Neural-network predictions for real and hypothetical materials:

ML-r²SCAN with HSE06 band edges gives Er5Si3 on Si(110), with segregated Bi (remark: this method failed a lab check; 4f levels left out) an n-type Schottky barrier of 0.34 eV.

ML-DFT-r2SCAN gives the (11-1) surface of La2TeO6 (P2/c) a ΔE_ads(OOH) at the r²SCAN level of 3.87 eV.